According to ML-r2SCAN+rVV10, the (101) surface of MgCdSr2Se4 (space group P-1) has an ionization potential (IP) of 5.17 eV. According to ML-r²SCAN, the BeGeP2(1 2 0) surface (space group Pna2_1) has an ionization potential (IP) of 5.43 eV. At the ML-r²SCAN level, the CsNa2VO4(1 0 1) surface (space group I-42m) shows an ionization potential (IP) of 4.50 eV. At the ML-r²SCAN level, the Ca3RuN3(0 1 0) surface (space group Cmcm) shows an ionization potential (IP) of 2.69 eV. According to ML-r2SCAN+rVV10, the InV3O9(2 0 1) surface (space group C2/c) has an ionization potential (IP) of 8.34 eV. According to ML-r²SCAN, the CaCu2O4(1 1 0) surface (space group I4_1/a) has an ionization potential (IP) of 5.41 eV. At the ML-r2SCAN+rVV10 level, the Zn3Cd2HgTe2S4(10-17) surface (space group R-3m) shows an ionization potential (IP) of 5.48 eV. At the ML-r²SCAN level, the (101) surface of Ti4SbAs7O28 (space group I41/a) shows an ionization potential (IP) of 7.85 eV. At the ML-r²SCAN level, the Na2HfTeO6(1 1 0) surface (space group P2_1/c) shows an ionization potential (IP) of 5.63 eV. At the ML-r²SCAN level, the Rb4HfO4(1 0 0) surface (space group P2_1/c) shows an ionization potential (IP) of 3.10 eV. According to ML-r2SCAN+rVV10, the (2 0 1) surface of Pb2SiO4 (dilead silicate) (space group P4_2/mbc) has an ionization potential (IP) of 5.26 eV. At the ML-r2SCAN+rVV10 level, the V2FCl(0 0 1) surface (space group C2/m) shows an ionization potential (IP) of 4.49 eV. According to ML-r²SCAN, the (102) surface of LiCd2InTe4 (space group I-42m) has an ionization potential (IP) of 5.61 eV. According to ML-r²SCAN, the (100) surface of F2(O2)2·H2O (space group Fmm2) has an ionization potential (IP) of 8.38 eV. At the ML-r²SCAN level, the (201) surface of Sr3Mg2Ge2N6 (space group C2/m) shows an ionization potential (IP) of 2.98 eV. At the ML-r2SCAN+rVV10 level, the (10-11) surface of Na2SrGeS4 (space group R3c) shows an ionization potential (IP) of 4.71 eV.